| Crystal | Space group | Method | Remark | Result |
|---|---|---|---|---|
| a-SiO₂/a-HfO₂ (oxide layer: 50% Tl + 50% Mo) | - | ML-r2SCAN | a learned potential made the glass; this method failed a lab check; the HfO2 is largely crystalline | V_th shift -0.796 V |
| Nb₄CS₅ (111) | C2/m | ML-r2SCAN | - | specific surface energy 0.58 J/m^2 |
| C₇H₆InBr₂N₂ | P2₁/c | ML-r2SCAN+rVV10 | - | electron effective mass m* 9.7 m₀ |
| amorphous 50.5Al₂O₃–27.6La₂O₃–12.4Y₂O₃–9.5SiO₂ (mol%) | - | ML-r2SCAN | a learned potential made the glass | energy of formation per atom -3.39 eV per atom |
| wurtz-stannite Ag₂CdGeS₄ | - | ML-r2SCAN | - | ε_elec from r2SCAN 6.30 |
| Sr7Ca2Ge12O15(CN2)6N8 | P1 | ML-PBE0 | - | predicted electronic band gap 4.90 eV |
| CuNb₂O₆ | I222 | ML-r2SCAN | - | E_f -2.41 eV per atom |
| a-Sb₄₅P₁₇Pb₃₈ | - | ML-r2SCAN+rVV10 | a learned potential made the glass | ΔE_form 0.02 eV per atom |
| bilayer PbBi₂Te₂S₂ | - | ML-r2SCAN+rVV10 | this method failed a lab check | W_sep 0.291 J/m^2 |
| β-Ga₁.₅Al₀.₅O₃/β-In₀.₅Al₀.₅GaO₃ heterostructure (substrate: β-AlGaO₃(010)) | - | an ML model of a dielectric-dependent hybrid with spin–orbit coupling | this method failed a lab check | E_v(β-Al₀.₅Ga₁.₅O₃) - E_v(β-Al₀.₅In₀.₅GaO₃) -0.22 eV |
| Zn3Y on amorphous ZrO2 | - | ML-r2SCAN | a learned potential made the glass; this method failed a lab check | effective metal work function 3.63 eV |
| 1L-α-In₂Se₃ (tetrahedral In down)/Mo (110) interface | - | ML-r2SCAN+rVV10 | - | unrelaxed work of separation W_sep 5.17 J/m^2 |